Surrogate-model predictions

With ML-estimated HSE06, we obtain for Ta occupying one Hf site as a nearest neighbour of Cl on the O sublattice in hafnon, HfSiO4 (remark: shallow levels aren't counted) a ε(-2/-3) − E_V of 6.46 eV.